Learned estimates of DFT results.

MnWN2 (P63/mmc), (0001) surface by ML-DFT (r2SCAN) -> WF 3.3 eV
HfZr4SiSn2C4 (Cm), (11-2) surface by ML-DFT (r2SCAN) -> surface formation energy 1.5 J/m^2
ScIn3 contact to Ga2AsP (110) by ML-r2SCAN with HSE06 band edges (remark: this method failed a lab check) -> Schottky barrier to the conduction band 1.0 eV
orthorhombic AsGaSe (Pnma, no. 62), zinc atom occupying a gallium lattice site by ML-DD-RSH-CAM (remark: further charges may be stable) -> (0/-) CTL above the VBM 0.3 eV
rhombohedral Co3CrMg2S8 (R-3m, no. 166) by ML-DFT (r2SCAN) (remark: without LO-TO splitting) -> top zone-centre optical mode 408 1/cm
monoclinic NOS2Y3 (C2/m, no. 12), phosphorus atom occupying a sulfur lattice site by ML-hybrid DFT (HSE06) (remark: further charges may be stable) -> (0/-) CTL above the VBM 1.2 eV
amorphous SiO2/HfO2 with an oxide layer of 75% Ca and 25% Ta by ML-DFT (r2SCAN) (remark: a learned potential made the glass; this method failed a lab check; the HfO2 is largely crystalline) -> change in threshold voltage -0.70 V
hexagonal BaCu2Pt3 (P6/mmm, no. 191), neutral vacancy on the barium sublattice, Ba-rich growth conditions by ML-DFT (PBEsol) -> formation energy E_f 4.4 eV
BaMnRuO2 (I-4m2) by ML-DFT (r2SCAN) -> bulk elastic modulus 108 GPa
hexagonal WS2 (0001) deposited on cubic PbS (100) by ML-r2SCAN+rVV10 with HSE06 band edges -> valence band offset of WS2 with respect to PbS -0.9 eV
Al (111) on wolframite-structured MgWO4 (010) by ML-r2SCAN+rVV10 (remark: this method failed a lab check) -> interface separation energy 0.6 J/m^2
orthorhombic P4Re2TcW2 (Pmma, no. 51), (101) facet by ML-DFT (r2SCAN) -> oxygen adsorption energy calculated with the r²SCAN functional -0.9 eV
a-WO3-SnO2-Ga2O3 (38.3 mol% SnO2 and 6.4 mol% Ga2O3, balance WO3) by ML-r2SCAN+rVV10 (remark: a learned potential made the glass) -> mass density (ρ) 5.9 g/cm³
trigonal Ga4Se5Zn (P-3m1, no. 164) by ML-HSE06+D3 -> clamped-ion dielectric permittivity ε(∞) 6.6
monoclinic Bi2F2O9Rb2Se3 (Cm, no. 8), chlorine atom occupying an oxygen lattice site by ML-DD-RSH-CAM (remark: further charges may be stable) -> (0/-) CTL above the VBM 3.6 eV
MgTe–Cd0.875Hg0.125Te heterointerface, coherently strained to (001)-oriented Zn0.0625Cd0.9375Te by ML-HSE06 with spin–orbit coupling (remark: this method failed a lab check) -> valence band offset of MgTe with respect to Hg0.125Cd0.875Te -0.7 eV
monoclinic CuGe48Ti47 (Pm, no. 6) by ML-DFT (r2SCAN) -> Drude plasma energy ħΩ_p 1.8 eV
TiSi2 (001) (Cmcm) deposited on orthorhombic Sr2Sn (101) by ML-r2SCAN+rVV10 (remark: this method failed a lab check) -> work of separation per unit area 1.5 J/m^2
ZrAl3 contact to InP (001) by ML-r2SCAN with HSE06 band edges (remark: this method failed a lab check) -> Schottky barrier to the conduction band 0.2 eV
monoclinic AlO3Ti4 (C2/m, no. 12) by ML-DFT (r2SCAN) -> average linear thermal expansion coefficient at 300 K 8 ×10⁻⁶ K⁻¹
cubic GaLiNiSc (F-43m, no. 216), (110) facet by ML-DFT (r2SCAN) -> surface formation energy 1.3 J/m^2
CoBr2 (R-3m), Co migration by the interstitial mechanism, charge: 2, path: the easiest by ML-HSE06 on a learned potential's paths -> migration barrier 0.9 eV
amorphous Ti66P17Hf17 by ML-DFT (r2SCAN) (remark: a learned potential made the glass; the modulus is about 15% above a fully relaxed glass's) -> modulus of elasticity 123 GPa
Pb0.5Sr0.5SnO3–K0.5Ag0.5Ta0.5Nb0.5O3 heterointerface, coherently strained to (001)-oriented SrTiO3 by an ML model of a dielectric-dependent hybrid with spin–orbit coupling (remark: this method failed a lab check) -> valence band offset of Sr0.5Pb0.5SnO3 with respect to K0.5Ag0.5Ta0.5Nb0.5O3 0.4 eV